README: all listed values are machine-learned estimates of what the stated method would give and should not be cited as calculations or measurements. Some random noise has been added.

The ML-estimated r2SCAN value of the interface segregation energy (lowest-energy interface site minus semiconductor bulk site) for Mn at an interstitial site at the interface of amorphous Tm0.7Al0.3O0.91N0.39 on SiGe3(001) (remark: an idealized interface; a learned potential made the glass) is -2.30 eV.
For a single Mo interstitial at the plane of contact between Ta3Sn (relaxed from COD 4123983) and Si(110) (remark: an idealized interface), the segregation energy (energy change on moving the dopant from inside the semiconductor to its most stable interface site) at the ML-estimated r2SCAN level of theory is -3.3 eV.
Property: solute segregation energy (energy with the dopant at its preferred interface site less that with it in the semiconductor); system: interstitial Nb located at the Si(001)/Cu boundary (remark: an idealized interface); ML-estimated r2SCAN value: -0.97 eV.
According to ML-estimated r2SCAN, the interface segregation energy for a single Zn atom replacing Si at the plane of contact between CoSi and SiGe(110) (remark: an idealized interface) equals about -1.1 eV.
The segregation energy that ML-estimated r2SCAN assigns to an interface between Pd3B (relaxed from COD 1511295) and Si(001) containing Ge occupying one Si site (remark: an idealized interface) is -0.28 eV.
ML-estimated r2SCAN | an extra Cr atom between lattice sites at the interface that Ge(001) forms with amorphous Ho0.7Si0.3O1.41N0.16 (remark: an idealized interface; a learned potential made the glass) | best-site segregation energy | about -4.6 eV
Using ML-estimated r2SCAN, we find that the segregation energy (minimum dopant energy over interface sites minus its energy within the semiconductor) for the amorphous Y2O3/SiGe(001) heterointerface hosting an extra Hf atom between lattice sites (remark: an idealized interface; a learned potential made the glass) is about -2.53 eV.
Estimated best-site segregation energy (interface minus semiconductor interior) for the Be-on-Ge substitution at the interface of Au on Ge(110) (remark: an idealized interface) (ML-estimated r2SCAN): -1.14 eV.
When one Zn atom in an interstitial position at the Si(111) face beneath a layer of Rh2Si (remark: an idealized interface) is treated with ML-estimated r2SCAN, the segregation energy (final minus initial energy as the dopant leaves the semiconductor interior for the best interface site) is about -2.6 eV.
System: S substituting for Si placed at the Pb (fcc)-on-Si(110) interface (remark: an idealized interface); functional: ML-estimated r2SCAN; dopant segregation energy: -2.3 eV.
With the ML-estimated r2SCAN functional, the segregation energy for an interstitial Ti atom located at the Si(111)/Pd boundary (remark: an idealized interface) works out to -1.8 eV.
The ML-estimated r2SCAN result for the segregation energy per atom (most stable interface position minus a position inside the semiconductor) of the S interstitial located at the Si(001)/amorphous SiO1.22N0.52 boundary (remark: an idealized interface; a learned potential made the glass) is about -1.9 eV.
Method: ML-estimated r2SCAN; property: segregation energy (minimum dopant energy over interface sites minus its energy within the semiconductor); structure: the O interstitial at the buried interface of YSi (CrB type)-covered Ge(001) (remark: an idealized interface); value: -2.4 eV.
Within ML-estimated r2SCAN, the interface segregation energy (lowest-energy interface site minus semiconductor bulk site) for an extra Au atom between lattice sites at an interface site in the amorphous La2O3/Si(001) stack (remark: an idealized interface; a learned potential made the glass) comes to about -0.6 eV.
With the ML-estimated r2SCAN functional, the segregation energy (minimum dopant energy over interface sites minus its energy within the semiconductor) for an interstitial Zn atom at the interface of Mo8P5 (relaxed from COD 1527600) on Si(111) (remark: an idealized interface) works out to -2.0 eV.
Within ML-estimated r2SCAN, the energy of segregation (dopant at the optimal interface site minus dopant in the semiconductor) for the YGa6 (relaxed from COD 1523759)/Si(001) heterointerface hosting As on a host lattice site (remark: an idealized interface) comes to about -0.8 eV.
Within ML-estimated r2SCAN, the best-site segregation energy (interface minus semiconductor interior) for interstitial Au where VGe2 (CrSi2 type) meets Si(001) (remark: an idealized interface) comes to about -2.71 eV.
The short answer is that the ML-estimated r2SCAN segregation energy (energy change on moving the dopant from inside the semiconductor to its most stable interface site) for an interface between LaCu2 and Si(111) containing the Zn_i defect (remark: an idealized interface) is -1.9 eV.
